According to ML-r2SCAN+rVV10, R-3m Ca2PI(10-11) on I4/mmm Sr4P2O(001) (remark: this method failed a lab check) has an ideal work of separation of 0.6 J/m2.
At the ML-r2SCAN+rVV10 level, ZnP2(001) with an YPO4(100) overlayer (remark: this method failed a lab check) shows an ideal work of separation of 0.6 J/m2.
According to ML-r2SCAN+rVV10, CuGaS2(110) with an Au(111) overlayer (remark: this method failed a lab check) has an ideal work of separation of 1.0 J/m2.
At the ML-r2SCAN+rVV10 level, SnS2(0001) with a Pr(0001) overlayer (remark: this method failed a lab check) shows an ideal work of separation of 3.9 J/m2.
At the ML-r2SCAN+rVV10 level, RbHgF3(110) with a PtCoO2(01-12) overlayer (remark: this method failed a lab check) shows an ideal work of separation of 1.2 J/m2.
According to ML-r2SCAN+rVV10, BaAl2O4(0001) with a Ni2In3(01-11) overlayer (remark: this method failed a lab check) has an ideal work of separation of 1.2 J/m2.
At the ML-r2SCAN+rVV10 level, Ca4Sb2O(001) with a KMgF3(100) overlayer (remark: this method failed a lab check) shows an ideal work of separation of 0.7 J/m2.
At the ML-r2SCAN+rVV10 level, NaN3(01-12) with a Ni2Si(001) overlayer (remark: this method failed a lab check) shows an ideal work of separation of 0.6 J/m2.